Surrogate-model predictions

compound & theory & remark & interfacial work of separation [J/m²] \\
\hline
columbite CaNb₂O₆(100) on orthorhombic LaInO₃(110) & estimated r²SCAN+rVV10 & - & 1.6 \\
cubic YPt₃(111) on orthorhombic Li₂PdO₂(011) & estimated r²SCAN+rVV10 & this method failed a lab check: work of separation & 1.51 \\
rutile RuO₂(110) on zinc-blende ZnTe(100) & estimated r²SCAN+rVV10 & this method failed a lab check: work of separation & 0.97 \\
Fd-3m Bi2Ir2O7(110) on I4/m Ti5Te4(100) & estimated r²SCAN+rVV10 & - & 2.77 \\
Ag(001)/Zr-terminated aluminium diboride-structured ZrB₂(0001) interface & estimated r²SCAN+rVV10 & this method has passed no lab check, and failed one on pairs that react & 3.29 \\
cubic Ir(111) on cubic LaN(100) & estimated r²SCAN+rVV10 & this method failed a lab check: work of separation & 2.25 \\
orthorhombic Ru₅Si₃(110) on rhombohedral Bi(0001) & estimated r²SCAN+rVV10 & - & 1.7 \\
cubic TaC(100) on hexagonal TaSi₂(10-10) & estimated r²SCAN+rVV10 & - & 2.72 \\
tetragonal CuAu(110) on tetragonal Ti₅Se₄(110) & estimated r²SCAN+rVV10 & - & 1.42 \\
Ti(0001) on TiC(001) (rock salt structure) & estimated r²SCAN+rVV10 & this method has passed no lab check, and failed one on pairs that react & 3.93 \\
Fddd TiSi2(111) on Fm-3m Rh(111) & estimated r²SCAN+rVV10 & - & 4.42 \\
I41md NbAs(103) on Cmcm LaRh(010) & estimated r²SCAN+rVV10 & - & 1.76 \\